# A fitted model's guesses (not first-principles results)

ML-r2SCAN+rVV10 run on Sr(001) on La2SiO5(−101) (X1 oxyorthosilicate structure) (remark: this method failed a lab check) finished: work of separation W_sep = 0.78 J/m2